Estimates for ideal, clean interfaces

hexagonal MnAs(10-10)/orthorhombic TaB(111) interface / estimated r²SCAN+rVV10 / work of separation 2.54 J/m²
triclinic Mg2V2O7(001)/tetragonal Bi2O2Te(103) interface / estimated r²SCAN+rVV10 / work of separation 0.7 J/m²
orthorhombic TiB(001)/tetragonal K2MgH4(001) interface / estimated r²SCAN+rVV10 (remark: this method failed a lab check: work of separation) / work of separation 1.05 J/m²
cubic Pd3Sn(111)/W(110) (Pm-3n) interface / estimated r²SCAN+rVV10 / work of separation 4.12 J/m²
tetragonal SnF4(001)/cubic LiI(110) interface / estimated r²SCAN+rVV10 / work of separation 0.32 J/m²
Pmmn Cu3Sn(100) on P6/mmm NdGa2(0001) / estimated r²SCAN+rVV10 / work of separation 2.41 J/m²
hexagonal YGa2(10-11)/cubic PbTe(111) interface / estimated r²SCAN+rVV10 (remark: this method failed a lab check: work of separation) / work of separation 0.95 J/m²
hexagonal Pt2Ge(11-21)/cubic SrHg(111) interface / estimated r²SCAN+rVV10 / work of separation 2.13 J/m²
tetragonal Mo2N(001)/hexagonal Sm(0001) interface / estimated r²SCAN+rVV10 / work of separation 3.26 J/m²
CuPd(110) on HfO2(001) (tetragonal zirconia structure) / estimated r²SCAN+rVV10 (remark: this method failed a lab check: a work of adhesion's change between two substrates) / work of separation 1.21 J/m²
FeSi-type RhSi(110) covered by Ce(111) / estimated r²SCAN+rVV10 (remark: this method has passed no lab check, and failed one on pairs that react) / work of separation 3.15 J/m²
cubic Na(100)/tetragonal TaP(001) interface / estimated r²SCAN+rVV10 / work of separation 1.41 J/m²